{"compound": "monoclinic K2PuCl5", "space_group": "Cm, No. 8", "method": "ML-r²SCAN+U+rVV10", "electron effective mass along the c axis [m_e]": 16.1}